Machine-learning estimates, not calculations

Q: What does ML-estimated HSE give for a nearest-neighbor Ga_Zr–Cu_i pair in baddeleyite (ZrO2) (remark: shallow levels aren't counted)?
A: The trap level Et − Ev (0/2−) is 4.76 eV.

Q: What does ML-predicted HSE give for a nearest-neighbor Li_Zr–Sn_Zr pair in zircon (ZrSiO4) (remark: shallow levels aren't counted)?
A: The trap level Et − Ev (0/−) is 0.91 eV.

Task: estimate the ML-predicted HSE result for a nearest-neighbor Sc_C–Va_Si pair in 4H-SiC (P63mc, #186) (remark: shallow levels aren't counted).
Answer: trap level Et − Ev (0/−) 1.61 eV

Task: estimate the ML-HSE result for Cd on Ga's site next to interstitial N in wurtzite GaN (P63mc) (remark: shallow levels aren't counted).
Answer: trap level Et − Ev (2+/+) 0.79 eV